Learned estimates of DFT results for known or invented materials:

We ran ML-r²SCAN with HSE06 band edges on the LaSe/SiGe (110) metal-semiconductor junction (remark: this method failed a lab check) and found that its Φ_Bn is 0.91 eV.

We ran ML-r²SCAN with HSE06 band edges on YIr on CdZnTe2(110) (remark: this method failed a lab check) and found that its Φ_Bn is 0.26 eV.